- BaSiSeS2 [Pnma], neutral Se vacancy, Se-rich: ML-DFT-r2SCAN E_form 2.40 eV